{"compound": "orthorhombic SnCaO3", "space_group": "Pnma", "system": "tellurium replacing tin (Te_Sn)", "method": "ML-r2SCAN with HSE06 band edges", "remark": "further charges may be stable", "transition level above valence band (+1/0) [eV]": 3.03}
{"compound": "tetragonal Cr3CaSiC4", "space_group": "I41/a", "system": "silicon antisite on the chromium site (Si_Cr)", "method": "ML-HSE06", "remark": "further charges may be stable", "transition level above valence band (+1/0) [eV]": 0.44}